Estimated by a model fitted to DFT

Crystal & Case & Functional & Remark & Result \\
\hline
ferroelectric orthorhombic HfO2 & Te_O-Zr_Hf pair & estimated HSE06 & shallow levels aren't counted & charge transition level (+4/+2) below the conduction band minimum 4.86 eV \\
quartz-type GeO2 & substitutional B on the Ge site paired with Hf occupying one Ge site at nearest-neighbour distance & estimated HSE06 & shallow levels aren't counted & depth of the +1/0 level below the CBM 4.68 eV \\